Surrogate-model predictions for known or invented materials (not simulated directly).

C₁₀H₁₀ClBrO₄ (P2₁/m); ML-r²SCAN+rVV10; estimated Eg (direct) 3.2 eV
LaBO₃ (P-1); ML-r2SCAN meta-GGA; estimated Eg (direct) 5.4 eV